These calculated values have been blurred a little, so none is exact.

Within the approximate HSE06 approximation, the binding energy of the complex (Fermi level in the middle of the gap, energy cost of separating the pair) for Al on Si's site next to Al on Si's site in 3C-SiC (F-43m) takes the value about -0.3 eV.
For Mg on Ga's site next to Mg on Ga's site in zinc-blende GaP (F-43m), the binding energy of the complex (Fermi level at the conduction band minimum, energy cost of separating the pair) at the approximate HSE06 level of theory is about -0.4 eV.
Going by approximate r²SCAN, the energy to transfer the dopant from the In<sub>0.5</sub>Ga<sub>0.5</sub>P interior to the interface for the In<sub>0.5</sub>Al<sub>0.5</sub>P/In<sub>0.5</sub>Ga<sub>0.5</sub>P(001) heterostructure with an interfacial P atom replaced by Te (1.55×10¹⁴ atoms/cm²) should be 0.0 eV.
Our approximate HSE06 estimate of the binding energy of the complex (neutral defects, energy cost of separating the pair) for a pair made of a fluorine atom occupying an oxygen lattice site and a nitrogen atom occupying an oxygen lattice site in α-quartz silica (P3<sub>2</sub>21, trigonal) (remark: F_O–N_O(0) has rearranged away from the named sites; the host may rearrange around F_O(0)) is 5.62 eV.
Approximate HSE06 | Al on Si's site next to C on Si's site in diamond cubic Si (Fd-3m) | binding energy of the complex (neutral defects, energy cost of separating the pair) | about 1.07 eV
Approximate r²SCAN E<sub>rel</sub> (lowest found at r = 5.45 Å, q = +3, zero at the nearest pair) for a pair made of a substitutional antimony impurity and a substitutional tellurium impurity in silicon (Si): -0.65 eV.
If you need the activation energy of diffusion for vacancy-assisted diffusion of substitutional indium on ruthenium sites in ruthenium (Ru), approximate r²SCAN gives 4.97 eV.
Entry for a pair made of a beryllium atom occupying a gallium lattice site and a sulfur atom occupying an oxygen lattice site in beta-gallium oxide: approximate HSE06 binding energy of the complex (neutral defects, energy cost of separating the pair) = 1.25 eV.
